Machine-learning estimates for real and hypothetical materials (not simulated directly).

With ML-r2SCAN+rVV10 shifted to the HSE06 gap, we obtain for SrAs$_2$Te$_4$ (Fdd2, orthorhombic) a linear absorption coefficient (direct transitions, 589 nm) of 35 per μm.

With ML-r2SCAN+rVV10, we obtain for Bi<sub>2</sub>Au<sub>2</sub>Ce (#11) a Fermi-level density of states of 0.31 per eV per atom.